Machine-learning estimates, not calculations

Calculations on rhombohedral lanthanum aluminate (10-11)/rhombohedral Ba<sub>3</sub>P<sub>2</sub>O<sub>8</sub>(0001) with ML-estimated r2SCAN+rVV10 yield a work of separation of 0.93 J/m².